{"formula": "Fm-3m LiF(100) on Pm-3m SrZrO3(110)", "xc": "ML-r2SCAN+rVV10 with HSE06 band edges", "barrier height for holes going from LiF to SrZrO₃ [eV]": -3.19}
{"formula": "FeGa₃(001)/InGaSb₂(001) [zincblende (100)] stack", "xc": "ML-r2SCAN+rVV10 with HSE06 band edges", "barrier height for holes going from FeGa₃ to InGaSb₂ [eV]": -0.50}
{"formula": "InAs(110)/hexagonal CuI(101̄0) stack", "xc": "ML-r2SCAN+rVV10 with HSE06 band edges", "barrier height for holes going from InAs to CuI [eV]": 0.21}
{"formula": "RuTe₂(100)/MoO₃(100) stack", "xc": "ML-r2SCAN+rVV10 with HSE06 band edges", "barrier height for holes going from RuTe₂ to MoO₃ [eV]": 2.19}
{"formula": "TbAsO₄(100)/CdTe(110) stack", "xc": "ML-r2SCAN+rVV10 with HSE06 band edges", "remark": "4f levels left out", "barrier height for holes going from TbAsO₄ to CdTe [eV]": -3.57}
{"formula": "Ba₂ZrS₄(001)/ZnAs(001) stack", "xc": "ML-r2SCAN+rVV10 with HSE06 band edges", "barrier height for holes going from Ba₂ZrS₄ to ZnAs [eV]": -1.53}
{"formula": "Ima2 Ca2Al2O5(010) on Cmc21 Y3GaO6(110)", "xc": "ML-r2SCAN+rVV10 with HSE06 band edges", "barrier height for holes going from Ca₂Al₂O₅ to Y₃GaO₆ [eV]": 0.36}
{"formula": "MgF₂(100)/RbCaF₃(110) stack, coincidence cell 3", "xc": "ML-r2SCAN+rVV10 with HSE06 band edges", "barrier height for holes going from MgF₂ to RbCaF₃ [eV]": -0.49}
{"formula": "SrF₂(110)/SnO₂(100) stack, coincidence cell 2", "xc": "ML-r2SCAN+rVV10 with HSE06 band edges", "barrier height for holes going from SrF₂ to SnO₂ [eV]": -1.65}
{"formula": "AlGa₃N₄(010) [wurtzite (11-20)]/NiCl₂(0001) stack", "xc": "ML-r2SCAN+rVV10 with HSE06 band edges", "barrier height for holes going from AlGa₃N₄ to NiCl₂ [eV]": 1.72}
{"formula": "AlN(0001)A/hexagonal MoTe₂(0001) stack, coincidence cell 2", "xc": "ML-r2SCAN+rVV10 with HSE06 band edges", "barrier height for holes going from AlN to MoTe₂ [eV]": -1.33}
{"formula": "ZnSe(110)/ZnO₂H₂(101) stack", "xc": "ML-r2SCAN+rVV10 with HSE06 band edges", "barrier height for holes going from ZnSe to ZnO₂H₂ [eV]": 2.23}
{"formula": "SrHfO₃(001)/Rb₂S₅(001) stack", "xc": "ML-r2SCAN+rVV10 with HSE06 band edges", "barrier height for holes going from SrHfO₃ to Rb₂S₅ [eV]": -1.36}
{"formula": "CaCrO₄(110)/rhombohedral MoS₂(0001) stack", "xc": "ML-r2SCAN+rVV10 with HSE06 band edges", "barrier height for holes going from CaCrO₄ to MoS₂ [eV]": -2.91}
{"formula": "CaMg₂As₂(101̄1)/AlInN₂(100) [wurtzite (11-20)] stack", "xc": "ML-r2SCAN+rVV10 with HSE06 band edges", "barrier height for holes going from CaMg₂As₂ to AlInN₂ [eV]": 1.01}
{"formula": "I4/mmm Ba2HfS4(001) on R-3 ZnPtF6(01-12)", "xc": "ML-r2SCAN+rVV10 with HSE06 band edges", "barrier height for holes going from Ba₂HfS₄ to ZnPtF₆ [eV]": 2.59}
{"formula": "KErS₂(0001)/SrY₂O₄(100) stack", "xc": "ML-r2SCAN+rVV10 with HSE06 band edges", "remark": "4f levels left out", "barrier height for holes going from KErS₂ to SrY₂O₄ [eV]": 1.03}
{"formula": "Pnma Sb2S3(100) on P42/nmc ZrO2(001)", "xc": "ML-r2SCAN+rVV10 with HSE06 band edges", "barrier height for holes going from Sb₂S₃ to ZrO₂ [eV]": 2.59}
{"formula": "CdCN₂(112̄0)/MoSe₂(0001) stack", "xc": "ML-r2SCAN+rVV10 with HSE06 band edges", "barrier height for holes going from CdCN₂ to MoSe₂ [eV]": 0.10}
{"formula": "Cmcm MgTi2O5(110) on C2/c Y2MoO6(010)", "xc": "ML-r2SCAN+rVV10 with HSE06 band edges", "barrier height for holes going from MgTi₂O₅ to Y₂MoO₆ [eV]": -0.44}
{"formula": "Fm-3m SrS(100) on R-3c CaCO3(10-14)", "xc": "ML-r2SCAN+rVV10 with HSE06 band edges", "barrier height for holes going from SrS to CaCO₃ [eV]": 2.05}
{"formula": "Ag₃PS₄(010)/As₂SO₆(001) stack", "xc": "ML-r2SCAN+rVV10 with HSE06 band edges", "barrier height for holes going from Ag₃PS₄ to As₂SO₆ [eV]": 1.93}
{"formula": "Cs₂PtCl₆(111)/WS₂(0001) stack", "xc": "ML-r2SCAN+rVV10 with HSE06 band edges", "barrier height for holes going from Cs₂PtCl₆ to WS₂ [eV]": -2.08}
{"formula": "CaWO₄(101)/As₂Te₃(001) stack, coincidence cell 2", "xc": "ML-r2SCAN+rVV10 with HSE06 band edges", "barrier height for holes going from CaWO₄ to As₂Te₃ [eV]": -2.60}